ML-r²SCAN gives orthorhombic Sc$_2$Al$_2$Tl$_2$Te$_7$ [I222] a static dielectric constant of 26.9. ML-r²SCAN with HSE06's shift gives amorphous TaTiYO$_x$N$_y$ (Ta:Ti:Y = 69:17:14, O:N = 65:35) (remark: a learned potential made the glass; this method failed a lab check) an estimated Tauc bandgap E$_g$ of 3.35 eV. ML-r²SCAN gives monoclinic Ba$_2$Mg(OH)$_6$ [P2$_1$/c] an effective mass of a hole (m*$_h$) of 6.3 m0. ML-r²SCAN predicts that Tc in Mo at 550 K has a grain boundary segregation free energy of -0.39 eV. ML-HSE06 gives the (102) surface of MgCdZn2S4 [I-42m] (from the bulk band edges) an ionisation energy of 6.86 eV. ML-r²SCAN gives the (0001) rhombohedral lithium cobaltate surface [R$\bar{3}$m] an ionisation energy of 2.44 eV. ML-GW (G0W0 from r²SCAN) predicts that trigonal AcScTeO$_6$ [P312] has an estimated band gap of 5.85 eV. an ML model of a dielectric-dependent hybrid with spin–orbit coupling predicts that the interface of β-Al$_{0.5}$In$_{0.25}$Ga$_{1.25}$O$_3$ with β-Ga$_{0.75}$Al$_{1.25}$O$_3$ (substrate: β-Al$_{0.5}$Ga$_{1.5}$O$_3$($\bar{2}$01)) (remark: this method failed a lab check) has a valence band discontinuity ΔE$_v$ (positive if higher in β-Al$_{0.5}$In$_{0.25}$Ga$_{1.25}$O$_3$) of 0.49 eV. ML-r²SCAN gives orthorhombic Ti$_2$Ru$_3$Ge [Cmmm] a ΔE$_f$ of -0.75 eV/atom. ML-r²SCAN+rVV10 gives Ni(111)/4H-structured SiC(11$\bar{2}$0) (remark: this method failed a lab check) an ideal work of separation (W$_{sep}$) of 3.38 J/m². ML-r²SCAN+rVV10 with HSE06 band edges predicts that Ru(0001)/LaScO$_3$(001) has a Schottky barrier Φ$_n$ of 2.38 eV. ML-HSE06 predicts that Ca4TbO(BO3)3 [Cm] has a high-frequency dielectric constant ε$_∞$ of 2.87. ML-r²SCAN predicts that amorphous SiSrTaO$_x$N$_y$ (Si:Sr:Ta = 75:13:12, O:N = 67:33) (remark: a learned potential made the glass) has an estimated E$_g$ including tail states of 2.69 eV. ML-r²SCAN predicts that CsTh2Sb3 [P-3m1] has an isotropic average of the lattice thermal conductivity tensor at 300 K without isotopic disorder (phonon Boltzmann equation, r2SCAN meta-GGA) of 2.22 W m⁻¹ K⁻¹. ML-r²SCAN+rVV10 with HSE06 band edges predicts that In(101)/rutile-structured GeO$_2$(101) has a Schottky barrier Φ$_n$ of 0.54 eV. ML-r²SCAN+rVV10 gives amorphous Fe96Sc4 oxynitride with 79% N (remark: a learned potential made the glass) a formation energy per atom (E$_{form}$) of -0.40 eV/atom.